## monoclinic CeTeO5 (C2/c), diffusion of interstitial tellurium, ion charge: 2, path: the easiest
ML-HSE06 on a learned potential's paths results
activation energy for migration: 1.0 eV

## orthorhombic BaHgGeSe4 (Ama2), diffusion of interstitial germanium, ion charge: 2, path: the easiest
ML-r2SCAN+rVV10 on a learned potential's paths results
activation energy for migration: 0.7 eV

## monoclinic Na3InP2 (P21/c), sodium vacancy diffusion, ion charge: 2, path: the easiest
ML-r2SCAN on a learned potential's paths results
activation energy for migration: 0.4 eV

## SrMg5P4 (P-3m1), Sr migration by the interstitial mechanism, charge: 2, path: the easiest
ML-r2SCAN on a learned potential's paths results
activation energy for migration: 1.0 eV